indium phosphide/Ge₀.₉₀₆₂₅Si₀.₀₉₃₇₅, (001) orientation, at the in-plane lattice constant of Si₀.₂₅Ge₀.₇₅ by ML-HSE06+SOC (remark: this method failed a lab check) → electron barrier from the first layer into the second 0.14 eV
ScTaGe (space group P4/nmm, No. 129), (001)-oriented surface by ML-r²SCAN → work function 2.58 eV
Ti₅CrRu₆ (space group Immm, No. 71) by ML-r²SCAN → estimated band gap 0.00 eV
Fm3̄m calcium fluoride (111) grown on Fd3̄m zinc gallate (100) by ML-r2SCAN+rVV10 (remark: this method failed a lab check) → work of separation 1.16 J/m²
Nb₆Al₂Fe₄Co₃ (space group P31m, No. 157) by ML-r²SCAN → plasma frequency 1.83 eV
HgP₂ (space group P4₃2₁2, No. 96), (001)-oriented surface by ML-RPBE → adsorption energy of C by RPBE 4.27 eV
SiO₂/HfO₂ (amorphous, oxide dipole layer with Ga/Sr = 50/50) by ML-r²SCAN (remark: a learned potential made the glass; this method failed a lab check; the HfO2 is largely crystalline) → threshold shift -0.619 V
zirconium (Zr) (space group P6₃/mmc, No. 194), isolated Ga solute atom by ML-r²SCAN → heat of solution from its element -0.88 eV